Surrogate-model predictions

wurtzite GaN, In on Ga's site next to Se on N's site by surrogate HSE06 => binding energy (positive if they attract) (Fermi level at the valence band's top) -0.19 eV
HfZrO4 (space group Pc), complex of substitutional Mg on the Hf site and one Re atom in place of a host Hf atom at nearest-neighbour separation, an ordered alloy by ML-estimated HSE06 => binding energy (attraction positive) for Mg_Hf(-2) + Re_Hf(+2) → Mg_Hf–Re_Hf(0) 0.83 eV
ferroelectric orthorhombic HfO2, Lu on Hf's site next to Lu on Hf's site by surrogate HSE06 => Fermi-level-dependent binding energy at mid-gap -0.15 eV
wurtzite AlN, Sc-on-Al substitution and C occupying one Al site side by side by ML-estimated HSE06 => fixed-charge binding energy (q = -3) 0.81 eV
zinc-blende SiGe, Ni on Si's site next to interstitial N, an ordered alloy by estimated HSE06 => complex binding energy with E_F at the valence band's top 0.65 eV
rhombohedral LaAlO3, nearest-neighbor pair of an extra, interstitial K atom and As at an O site by ML-HSE06 => binding energy with the Fermi level at mid-gap 0.41 eV
rutile SnO2 (space group P42/mnm), complex of Li replacing a Sn atom and a F atom at an interstitial site by estimated HSE06 => pair binding energy (Li_Sn(-1) + F_i(-1) → Li_Sn–F_i(-2)) 1.07 eV
α-quartz SiO2, Br on the O site next to C replacing an O atom by ML-estimated HSE06 => binding energy (positive if they attract) (Br_O(+1) + C_O(-2) → Br_O–C_O(-1)) 3.86 eV